formula  space group  method  modulus of rigidity (G) [GPa]
BrInRh4Se7  R3m, rhombohedral  ML-r²SCAN  26
CMg2N4Ti  I41/amd, tetragonal  ML-r²SCAN  75